Estimates for ideal, clean interfaces

* film of Pn-3m silver oxide (110) on P21/c arsenic trisulfide (010): ML-predicted r²SCAN+rVV10 work of separation 0.9 J/m²
* Fm-3m Al(111) on C2/c Cu6Sn5(100): ML-predicted r²SCAN+rVV10 work of separation 1.6 J/m²
* film of P63/mmc hafnium (10-11) on P-3m1 silicon ditelluride (10-10): ML-predicted r²SCAN+rVV10 work of separation 2.8 J/m²
* film of P63/mmc Ta2GaC (0001) on P42/mnm molybdenum dioxide (101): ML-predicted r²SCAN+rVV10 work of separation 3.8 J/m²
* P63/mmc Be(0001) on F-43m BAs(111)B: ML-predicted r²SCAN+rVV10 (remark: this method failed a lab check: work of separation) work of separation 1.8 J/m²
* film of P63/mmc magnesium (10-10) on Pm-3m TbHg (111): ML-predicted r²SCAN+rVV10 work of separation 1.7 J/m²
* film of Pm-3m VIr3 (111) on P3121 gallium phosphate (0001): ML-predicted r²SCAN+rVV10 (remark: this method failed a lab check: work of separation) work of separation 2.2 J/m²
* film of C2/c LiTa3O8 (010) on F-43m ScPdSb (110): ML-predicted r²SCAN+rVV10 work of separation 1.1 J/m²
* Pa-3 RuTe2(100) on I-42m Cu2CdGeTe4(001): ML-predicted r²SCAN+rVV10 work of separation 0.7 J/m²
* film of F-43m zinc selenide (111)B on F-43m aluminum arsenide (111)A: ML-predicted r²SCAN+rVV10 work of separation 2 J/m²
* film of P-4m2 CdZnTe2 (001) [zincblende (100)] on P4/nmm bismuth oxychloride (001): ML-predicted r²SCAN+rVV10 work of separation 0.2 J/m²
* film of Im-3m niobium (110) on R3m indium monoselenide (0001): ML-predicted r²SCAN+rVV10 (remark: this method failed a lab check: work of separation) work of separation 2 J/m²
* film of Fd-3m PrPt2 (111) on Pm-3m HoTl (111): ML-predicted r²SCAN+rVV10 work of separation 3.4 J/m²
* P63/mmc Ti2AlC(0001) on C2/m Nb6C5(11-1): ML-predicted r²SCAN+rVV10 work of separation 4 J/m²
* P63/mmc WSe2(0001) on Fm-3m K2PtCl6(111): ML-predicted r²SCAN+rVV10 work of separation 0.3 J/m²
* P-3m1 SiTe2(0001) on Im-3m W(111): ML-predicted r²SCAN+rVV10 work of separation 2.8 J/m²
* P21/m NbSe3(001) on F-43m GaSb(110): ML-predicted r²SCAN+rVV10 (remark: this method failed a lab check: work of separation) work of separation 0.4 J/m²
* P63/mmc Ti(10-11) on Cmc21 BaZnF4(010): ML-predicted r²SCAN+rVV10 (remark: this method failed a lab check: work of separation) work of separation 1 J/m²
* Im-3m V(100) on P21/m NbSe3(001): ML-predicted r²SCAN+rVV10 work of separation 3.3 J/m²
* I41/amd Mo2N(001) on Pm-3m MgPd(100): ML-predicted r²SCAN+rVV10 work of separation 2.9 J/m²
* film of F-43m indium phosphide (110) on R-3m KTbS2 (10-14): ML-predicted r²SCAN+rVV10 work of separation 0.6 J/m²
* Si-terminated pentamolybdenum trisilicide (110) covered by titanium nitride (001): ML-predicted r²SCAN+rVV10 (remark: this method has passed no lab check, and failed one on pairs that react) work of separation 1.6 J/m²
* film of I4/mmm indium (001) on I41/a calcium tungstate (101): ML-predicted r²SCAN+rVV10 (remark: this method failed a lab check: work of separation) work of separation 0.4 J/m²
* film of Fd-3m carbon (110) on F-43m TbNiSb (110): ML-predicted r²SCAN+rVV10 work of separation 3.1 J/m²